A fitted model's guesses (not simulated directly)

| Compound | Symmetry | System | Functional | Result |
|---|---|---|---|---|
| Co | Fm-3m | dilute Nb solute | ML-r2SCAN | impurity solution energy relative to its pure element 0.1 eV |
| AlMgNaTeO6 | Pna21 | - | ML-r2SCAN+rVV10 | elastic shear modulus 84 GPa |